Estimates, from a fitted model

Columns: ML-estimated fundamental gap [eV]; ML-estimated enthalpy of formation ΔH_f [eV atom⁻¹]
NaFe0.7Ni0.3F3 = 4.00 -2.7
RbIn0.71W1.29O6 = 4.39 -2.2
KZn4Ga5Se12 = 2.39 -0.9
K3La0.98Ce0.02P2O8 = 7.58 -2.9
Be2Ga2Se1.5S3.5 = 3.30 -1.0
Li2O6TiW = 3.46 -2.6
Rb2Mg3Te4 = 3.12 -1.2
Gd0.8Er0.2InO3 = 4.13 -2.9
Cu1.7Na0.3ZnSrS4 = 1.84 -1.0
CuAlSiSe (#9) = 1.30 -0.42
HoCuTeO (#129) = 2.12 -2.0
Cu0.95Tl0.05GaSe2 = 1.62 -0.57
Tm0.65Dy0.35VO4 = 3.59 -3.2
Ge0.7Sn0.3Bi6Te10 = 0.21 -0.19
Ca0.4Tl0.6CO2 = 3.41 -1.6
RbGaSe2 = 2.71 -1.1
LiFeS2 = 1.19 -0.9
Cs2B2S7 (#15) = 3.13 -0.80
KAsPbO4 = 3.90 -1.7
Br9Cs3Sc2 = 4.03 -2.1
Sm0.9La0.1N = 1.36 -1.7
SrZnSeO (P63mc) = 3.05 -2.0
Na2SnIn2S6 = 2.65 -0.9
Cs2TeF6 (#14) = 5.24 -2.6